Crystal, Space group, Theory, Remark, Highest Γ-point phonon frequency [cm-1]
ZnNi2TeO6, Pnnm, ML-r2SCAN+U, without LO-TO splitting, 749
La4Te2AsS3, P-1, ML-r2SCAN+rVV10, without LO-TO splitting, 266
Th14H14Cu2I2W4, P-1, ML-r2SCAN+rVV10, without LO-TO splitting, 1063
SnTi2O5, Cmce, ML-DFT (r2SCAN), without LO-TO splitting, 846
CdBeTe2, I-42d, ML-r2SCAN+rVV10, without LO-TO splitting, 456
HfZr3C3, Pm-3m, ML-DFT (r2SCAN), without LO-TO splitting, 570
Ba4Nb3O10, I4/mmm, ML-DFT (r2SCAN), without LO-TO splitting, 602
K2HI2O6Cl, Pca2_1, ML-DFT (r2SCAN), without LO-TO splitting, 3162
TaGaSi, Fdd2, ML-DFT (r2SCAN), without LO-TO splitting, 373
CsLi2As, Pmmn, ML-r2SCAN+rVV10, without LO-TO splitting, 451
BiHfVO6, P21212, ML-DFT (r2SCAN), without LO-TO splitting, 911
Li3ErI6, C2, ML-r2SCAN+rVV10, without LO-TO splitting, 239
SnSi3Se4, Pm, ML-r2SCAN+rVV10, without LO-TO splitting, 404
Sr4BiTe2Br, I4/mmm, ML-r2SCAN+rVV10, without LO-TO splitting, 147
FrMnAlFeSe5, I-4, ML-r2SCAN+rVV10, without LO-TO splitting, 355
La4ZrTi3O14, P2_1/c, ML-DFT (r2SCAN), without LO-TO splitting, 782
Na5I4Br, I4/mmm, ML-r2SCAN+rVV10, without LO-TO splitting, 179
CaMn2(PO4)2, C2/c, ML-r2SCAN+U, without LO-TO splitting, 1142
Bi2O2S, I4/mmm, ML-hybrid DFT (HSE06), without LO-TO splitting, 454
Zn4NiO5, R3m, ML-r2SCAN+U, without LO-TO splitting, 582
KMoO2F3, Imma, ML-DFT (r2SCAN), without LO-TO splitting, 999
Y7CoI12, R-3, ML-r2SCAN+rVV10, without LO-TO splitting, 232
Mg5Ti13O30, Cm, ML-PBEsol+U, without LO-TO splitting, 812
InO, Pnnm, ML-r2SCAN+U, without LO-TO splitting, 549